* La5Zn2As3Pd2Au3F5 (P4mm): ML-r2SCAN meta-GGA bulk modulus 92 GPa
* LaY$_3$AlB$_3$Se$_{12}$ (P$\bar{1}$): ML-HSE06 hybrid DFT electronic permittivity 6.58
* SrGeTeO$_6$ (P312), nitrogen-on-oxygen substitution ($\mathrm{N_{O}}$): ML-r2SCAN with HSE06 band edges (remark: further charges may be stable) transition level above valence band (0/-1) 3.16 eV
* HfZr$_3$Sb$_2$ (P$\bar{3}$m1): ML-r2SCAN meta-GGA bulk modulus 116 GPa
* ZrO$_2$-Ga$_2$O$_3$-Ta$_2$O$_5$ glass (molar ratio 78:15.2:6.7): ML-r2SCAN+rVV10 (remark: a learned potential made the glass) formation energy -3.23 eV/atom
* ML GeSe contacted by ZrC (100): ML-r2SCAN+rVV10 unrelaxed work of separation 1.03 J/m²
* orthorhombic Mg$_2$SiO$_4$ (101) grown on tetragonal MgF$_2$ (100): ML-r2SCAN+rVV10 (remark: this method failed a lab check) work of separation 1.24 J/m²
* Se$_{51}$Ge$_{33}$As$_{16}$ glass: ML-r2SCAN+D3 (remark: a learned potential made the glass) predicted gap without tail states 1.50 eV
* HgAl$_2$S$_4$ (Pnma): ML-HSE06+D3 predicted band gap 2.86 eV
* cubic CaO (100)/orthorhombic RuAs$_2$ (001) heterostructure: ML-r2SCAN+rVV10 with HSE06 band edges valence offset (film less substrate) -2.29 eV
* Ba$_3$CaTe$_2$S$_3$(0001) (P6$_3$/m), from the bulk band edges: ML-HSE06 hybrid DFT ionization potential 4.20 eV
* amorphous Zn61In20Ge11Si8 oxide: ML-r2SCAN+rVV10 (remark: a learned potential made the glass) Young's modulus 92 GPa
* Y7B4C4 (Immm), (013) surface: ML-r2SCAN meta-GGA work function 2.95 eV
* RhSi (Pm$\bar{3}$m): ML-r2SCAN, quasi-harmonic to first order mean linear thermal expansion at 300 K by r2SCAN 14.0 10⁻⁶/K
* Ge$_{27}$Bi$_8$Te$_2$OsRuAu$_{20}$ (C2/c): ML-r2SCAN+rVV10 predicted band gap 0.00 eV
* sinnerite (Cu$_6$As$_4$S$_9$), carbon-on-arsenic substitution ($\mathrm{C_{As}}$): ML-HSE06 hybrid DFT (remark: further charges may be stable) transition level above valence band (0/-1) 0.03 eV
* Ca$_3$CuMg$_4$(SO$_4$)$_8$(100) (P$\bar{1}$): ML-r2SCAN+U ionization potential 7.80 eV
* tetragonal TiAl (101) grown on monoclinic TaTe$_2$ (20$\bar{1}$): ML-r2SCAN+rVV10 (remark: this method failed a lab check) work of separation 1.26 J/m²
* Zn9Bi2S6 (P-31m): ML-r2SCAN+rVV10 bulk modulus 53 GPa
* KGaS2 (I-42d): ML-r2SCAN meta-GGA mean linear thermal expansion at 300 K 19.7 ppm/K
* TcN(210) (Pnma): ML-r2SCAN meta-GGA surface energy 1.91 J/m²
* Cs$_2$CuNbS$_4$ (P6$_3$/m): ML-r2SCAN meta-GGA electronic permittivity by r2SCAN 4.02
* β-Al$_{0.75}$In$_{0.5}$Ga$_{0.75}$O$_3$/β-(Al$_{0.625}$Ga$_{0.375}$)$_2$O$_3$, pseudomorphic on β-Al$_{0.75}$Ga$_{1.25}$O$_3$(010): an ML model of a dielectric-dependent hybrid + SOC (remark: this method failed a lab check) electron barrier from the first layer into the second 1.50 eV
* hexagonal LaGa$_2$ (10$\bar{1}$2) contact to tetragonal SnO$_2$ (101), fit 2: ML-r2SCAN+rVV10 with HSE06 band edges (remark: this method failed a lab check) electron barrier -0.37 eV
* CsKLiCl$_3$ (Cmcm): ML-r2SCAN meta-GGA predicted band gap 5.83 eV
* VCoAlB$_6$ (Pbam): ML-r2SCAN meta-GGA plasma energy in r2SCAN 2.66 eV
* Ba$_4$SbAsO (Cmcm): ML-PBE0 static permittivity 28.9
* Rb2IrAs2 (Ibam): ML-r2SCAN+rVV10 plasma frequency 1.87 eV
* AcCuSe$_2$ (P2$_1$/c), temperature: 300: ML-r2SCAN+rVV10 mean lattice thermal conductivity with one isotope of each element at 300 K by the Boltzmann equation in r2SCAN 1.02 W/(m K)
* amorphous Ga25Sb13Se62: ML-r2SCAN+rVV10 (remark: a learned potential made the glass) formation energy -0.44 eV/atom
* SiB$_2$P$_4$(101) (I$\bar{4}$), from the bulk band edges: ML-HSE06 hybrid DFT ionization potential 5.54 eV
* Ta$_{11}$Mn$_2$V$_6$C$_9$(02$\bar{2}$1) (P3): ML-RPBE adsorption energy of H by RPBE -0.98 eV